These calculated values have been blurred a little, so none is exact

Formula; Symmetry; System; Method; Remark; Result
2H-AlN; -; gallium–titanium defect pair (GaAl–TiAl); approximate HSE06; -; association energy (positive = bound) for (Ga_Al-Ti_Al)⁰ formed from Ga_Al⁰ + Ti_Al⁰ -0.07 eV
Al2O3; C2/m; Co migration by the interstitial mechanism, θ-phase, charge 0, unpaired electrons: 1; approximate HSE06; -; migration barrier height along [0 1 0] 0.65 eV
zinc blende CdTe; F4̄3m, #216; phosphorus–vacancy defect pair (PTe–VTe); approximate HSE06; the host may rearrange around P_Te–v_Te(-1); association energy (positive = bound) for (P_Te-Va_Te)⁻¹ formed from P_Te⁻¹ + Va_Te⁰ 0.32 eV
Ge-I; -; carbon-vacancy complex (CGe–VGe); approximate HSE06; -; charge-state transition level (-2/-1) referenced to the VBM 0.42 eV
SnO₂; P4₂/mnm, #136; diffusion of interstitial beryllium, rutile, q = +2; approximate r2SCAN; -; migration barrier height along [0 0 1] 0.53 eV
ZrSiO₄; I4₁/amd, #141; aluminum–fluorine defect pair (AlSi–FO); approximate HSE06; -; charge-state transition level (0/+1) under the CBM 6.08 eV
zinc blende GaAs; -; gallium–gallium defect pair (GaAs–GaAs); approximate HSE06; -; association energy (positive = bound) for (Ga_As-Ga_As)⁺² formed from Ga_As⁺¹ + Ga_As⁺¹ 0.16 eV
wurtzite GaN; -; zinc–beryllium defect pair (Zn_Ga–Beᵢ); approximate HSE06; -; association energy (positive = bound) for (Zn_Ga-Beᵢ)⁺¹ formed from Zn_Ga⁻¹ + Beᵢ⁺² 1.5 eV
HfO₂; Pca2₁, #29; aluminum–fluorine defect pair (AlHf–FO); approximate HSE06; -; association energy (positive = bound) for neutral pair from neutral constituents 5.72 eV
monoclinic ZrO₂; P2₁/c, #14; fluorine–lanthanum defect pair (FO–LaZr); approximate HSE06; -; association energy (positive = bound) for (F_O-La_Zr)⁺¹ formed from F_O⁺¹ + La_Zr⁰ -0.09 eV
wurtzite BeO; -; lithium–lithium defect pair (LiBe–LiBe); approximate HSE06; -; association energy (positive = bound) for neutral pair from neutral constituents 0.54 eV
3C-SiC; F-43m; B on C's site next to a vacancy of Si; approximate HSE06; "B_C–v_Si(+1) can rearrange into a lower defect; v_Si can rearrange into a lower defect"; association energy (positive = bound) for (B_C-Va_Si)⁺¹ formed from B_C⁺¹ + Va_Si⁰ 1.87 eV
BN; P6₃/mmc, #194; diffusion of interstitial manganese, hexagonal, q = 0, unpaired electrons: 3; approximate r2SCAN; -; migration energy for two-dimensional diffusion in the (0 0 1) plane 1.05 eV
β-Ga2O3; C2/m; C on O's site next to Zn on Ga's site; approximate HSE06; "the host may rearrange around C_O–Zn_Ga(+5); C_O–Zn_Ga(+5) may not be converged"; association energy (positive = bound) for (C_O-Zn_Ga)⁺⁵ formed from C_O⁺⁴ + Zn_Ga⁺¹ 4.4 eV
beta-Si3N4; P63/m; Ti on Si's site next to a vacancy of Si; approximate HSE06; "the host may rearrange around Ti_Si–v_Si(-2); Ti_Si–v_Si can rearrange into a lower defect; v_Si can rearrange into a lower defect"; association energy (positive = bound) for (Ti_Si-Va_Si)⁻² formed from Ti_Si⁰ + Va_Si⁻² 0.37 eV
CaF₂; Fm3̄m, #225; diffusion of interstitial nitrogen, fluorite-type, q = +1, unpaired electrons: 2; approximate r2SCAN; -; 3D migration energy barrier E_m 0.95 eV